Rough figures, taken from calculations and perturbed at random

When a vacancy left by a missing O atom and the W-on-Hf substitution on neighbouring sites in Hf0.5Zr0.5O2 in hafnia's polar orthorhombic form, with Hf and Zr in alternate (001) planes is calculated with approximate HSE06, the +1/0 ionization level above the VBM is 3.89 eV.
We ran approximate HSE06 on a single O vacancy next to the Sc-on-Hf substitution in monoclinic HfO2 and found that its thermodynamic charge transition level (+1/0) from the valence band is 4.27 eV.